Surrogate-model predictions

According to ML-predicted HSE06 hybrid DFT, a Si substitutional on Ga neighboring a Mo substitutional on Ga (SiGa–MoGa) in beta-Ga₂O₃ (remark: shallow levels aren't counted) has a (+3/+2) thermodynamic transition level above the valence band edge of 1.78 eV.

At the ML-predicted HSE06 hybrid DFT level, an Y substitutional on Hf neighboring a W substitutional on Hf (YHf–WHf) in polar orthorhombic HfO₂ (space group Pca2₁, orthorhombic) (remark: shallow levels aren't counted) shows a (0/-1) thermodynamic transition level above the valence band edge of 3.68 eV.

At the ML-HSE06 hybrid DFT level, F on N's site next to interstitial Na in wurtzite GaN (space group P63mc) shows a complex binding energy (Fermi level in the middle of the gap, positive means attraction) of -1 eV.

At the estimated r2SCAN meta-GGA level, Cl diffusing interstitially in MgO (1- charge state) shows a migration barrier of 1.08 eV.

At the ML-predicted HSE06 hybrid DFT level, C on P's site next to F on P's site in zinc-blende InP (space group F-43m) shows a complex binding energy (C_P⁻¹ + F_P⁺¹ -> (C_P–F_P)⁰, positive means attraction) of 0.43 eV.

According to ML-HSE06 hybrid DFT, Zn on a lattice site neighboring Al on a lattice site (ZnSi–AlSi) in Si has a complex binding energy (Al_Si⁻¹ + Zn_Si⁰ -> (Al_Si–Zn_Si)⁻¹, positive means attraction) of 0.89 eV.

According to ML-estimated HSE06 hybrid DFT, a Cl substitutional on S neighboring a Br substitutional on S (ClS–BrS) in 2H-MoS₂ (remark: shallow levels aren't counted) has a (+1/0) thermodynamic transition level above the valence band edge of 1.38 eV.

At the surrogate HSE06 hybrid DFT level, P on O's site next to Re on Al's site in α-Al2O3 (space group R-3c) shows a complex binding energy (P_O⁻¹ + Re_Al⁻¹ -> (P_O–Re_Al)⁻², positive means attraction) of 0.57 eV.

According to ML-predicted HSE06 hybrid DFT, interstitial La next to interstitial vanadium (V, which isn't a vacancy) in rhombohedral LaAlO3 (space group R-3c) (remark: shallow levels aren't counted) has a (+6/+5) thermodynamic transition level above the valence band edge of 1.82 eV.

According to estimated HSE06 hybrid DFT, the Se–vacancy pair moving on the Ge sublattice in Ge (2+ charge state) has a migration barrier of 1.5 eV.

At the ML-HSE06 hybrid DFT level, a Sr substitutional on Si neighboring a N-on-O antisite (SrSi–NO) in sinoite (Si₂N₂O) (remark: shallow levels aren't counted) shows a (+1/0) thermodynamic transition level above the valence band edge of 1.43 eV.

According to ML-estimated HSE06 hybrid DFT, Se on O's site next to W on Ce's site in ceria (CeO2) (space group Fm-3m) has a complex binding energy (Se_O⁰ + W_Ce⁻¹ -> (Se_O–W_Ce)⁻¹, positive means attraction) of 1.07 eV.

At the estimated HSE06 hybrid DFT level, Bi on Si's site next to Mg on Si's site in 4H-SiC (space group P63mc) shows a complex binding energy (neutral pair from neutral constituents, positive means attraction) of 2.53 eV.

According to surrogate HSE06 hybrid DFT, a Zr vacancy neighboring an Y substitutional on Zr (VZr–YZr) in m-ZrO₂ (remark: shallow levels aren't counted) has a (-3/-5) thermodynamic transition level above the valence band edge of 2.29 eV.

According to ML-predicted r2SCAN meta-GGA, the Cu–vacancy pair moving on the Ru sublattice in Ru has a migration barrier of 2.07 eV.

At the ML-estimated HSE06 hybrid DFT level, S on C's site next to interstitial F in C (space group Fd-3m) (remark: shallow levels aren't counted) shows a (0/-1) thermodynamic transition level above the valence band edge of 4.56 eV.

At the estimated HSE06 hybrid DFT level, Ga diffusing interstitially in orthorhombic YF₃ (space group Pnma, orthorhombic) (3+ charge state) shows a migration barrier of 1.58 eV.

At the ML-predicted HSE06 hybrid DFT level, H at an interstitial site neighboring a Nb substitutional on Hf (Hᵢ–Nb_Hf) in HfSiO₄ (space group I4₁/amd, tetragonal) shows a complex binding energy (Nb_Hf⁻¹ + Hᵢ⁻¹ -> (Nb_Hf–Hᵢ)⁻², positive means attraction) of 0.13 eV.

At the ML-estimated HSE06 hybrid DFT level, a Zr substitutional on Sn neighboring a Be substitutional on Sn (ZrSn–BeSn) in tetragonal rutile SnO₂ shows a complex binding energy (Be_Sn⁺¹ + Zr_Sn⁰ -> (Be_Sn–Zr_Sn)⁺¹, positive means attraction) of 0.54 eV.

At the estimated HSE06 hybrid DFT level, the Sn–vacancy pair moving on the Zn sublattice in zinc-blende ZnS (space group F-43m, cubic) (neutral charge state) shows a migration barrier of 1.68 eV.

According to surrogate HSE06 hybrid DFT, a C substitutional on Te neighboring a C substitutional on Te (CTe–CTe) in ZnTe (remark: shallow levels aren't counted) has a (0/-2) thermodynamic transition level above the valence band edge of 0.61 eV.

At the ML-estimated r2SCAN meta-GGA level, Se migration by the vacancy mechanism in BN (space group F-43m) (zinc-blende, on N's site, paired with a vacancy of N, charge +2) shows a migration barrier of 7.51 eV.

According to ML-estimated HSE06 hybrid DFT, Fe at an interstitial site neighboring Cu at an interstitial site (Feᵢ–Cuᵢ) in alpha-quartz SiO₂ (space group P3₂21, trigonal) (remark: shallow levels aren't counted) has a (+2/+1) thermodynamic transition level above the valence band edge of 2.98 eV.

According to ML-predicted HSE06 hybrid DFT, a Ga substitutional on Y neighboring a Ca substitutional on Y (GaY–CaY) in bixbyite Y₂O₃ has a complex binding energy (Ca_Y⁻¹ + Ga_Y⁰ -> (Ca_Y–Ga_Y)⁻¹, positive means attraction) of 0.16 eV.

At the ML-estimated HSE06 hybrid DFT level, P on In's site next to Se on As's site in CuAu-I ordered InGaAs2 (space group P-4m2) (an ordered alloy) shows a complex binding energy (neutral pair from neutral constituents, positive means attraction) of 0.6 eV.

According to ML-HSE06 hybrid DFT, K on Zn's site next to interstitial Ni in wurtzite ZnO (space group P63mc) has a complex binding energy (Fermi level at the valence band maximum, positive means attraction) of 1.04 eV.

At the ML-estimated HSE06 hybrid DFT level, vanadium at an interstitial site neighboring a Hf substitutional on Ga in GaAs (remark: shallow levels aren't counted) shows a (+1/0) thermodynamic transition level above the valence band edge of 1.23 eV.

According to surrogate r2SCAN meta-GGA, W diffusing interstitially in GaP (2+ charge state) has a migration barrier of 1.48 eV.

According to surrogate r2SCAN meta-GGA, W migration by the interstitial mechanism in GeO2 (space group P3121) (α-quartz, charge +6) has a migration barrier of 1.74 eV.

At the estimated r2SCAN meta-GGA level, the O–vacancy pair moving on the N sublattice in AlN (4+ charge state) shows a migration barrier of 2.63 eV.

According to estimated HSE06 hybrid DFT, a Re substitutional on Si neighboring a Mg substitutional on Si (ReSi–MgSi) in β-Si₃N₄ has a complex binding energy (Mg_Si⁻² + Re_Si⁻¹ -> (Mg_Si–Re_Si)⁻³, positive means attraction) of -0.85 eV.

According to ML-predicted HSE06 hybrid DFT, H at an interstitial site neighboring a Cl substitutional on F (Hᵢ–Cl_F) in CaF₂ (space group Fm-3m, cubic) has a complex binding energy (Cl_F⁰ + Hᵢ⁺¹ -> (Cl_F–Hᵢ)⁺¹, positive means attraction) of 1.03 eV.